Surrogate-model predictions for possibly hypothetical materials (not first-principles results).

P6_3/mmc MoSe2(0001) covered by P-6m2 InSe(0001) / ML-r2SCAN+rVV10 (remark: this method failed a lab check) / work of separation (WoS): 0.26 J/m²
Pnma SrH2(001) covered by Pm-3m NdCd(111), coincidence cell 2 / ML-r2SCAN+rVV10 (remark: this method failed a lab check) / work of separation (WoS): 1.08 J/m²
P6_3/mmc BN(0001) covered by Pm-3m YAg(110) / ML-r2SCAN+rVV10 (remark: this method failed a lab check) / work of separation (WoS): 0.37 J/m²
C2/c Nb2O5(100) on Pm-3n Mo3Ga(110) / ML-r2SCAN+rVV10 (remark: this method failed a lab check) / work of separation (WoS): 2.76 J/m²